Estimated by a model fitted to DFT

An oxygen-site vacancy complexed with a zirconium-site vacancy in m-zirconium(IV) oxide was studied in estimated DFT-HSE06, where its binding energy of the complex for neutral defects (energy released on pairing) equals 5.96 eV.
Within ML-estimated DFT-HSE06, As on O's site next to Sr on Ge's site in α-quartz GeO2 (P3121) is found to have a binding energy of the complex for E_F at the CBM (energy released on pairing) of -0.73 eV.
Within surrogate DFT-HSE06, sodium at an interstitial site complexed with oxygen at an interstitial site in beta-trisilicon tetranitride (#176) is found to have a binding energy of the complex for Naᵢ• + Oᵢ′′ → (Naᵢ–Oᵢ)′ (energy released on pairing) of 2.04 eV.
Within estimated DFT-HSE06, an indium-site vacancy complexed with iron at an interstitial site in monoclinic indium gallium zinc oxide (#10) (ordered alloy phase) is found to have a binding energy of the complex for V_In× + Feᵢ••• → (V_In–Feᵢ)••• (energy released on pairing) of 3.63 eV.